Machine-learning estimates, not calculations

crystal & theory & work of separation [J/m²] \\
\hline
δ-NbN(100)/titanium monoboride (001) & ML-estimated r2SCAN+rVV10 & 4.91 \\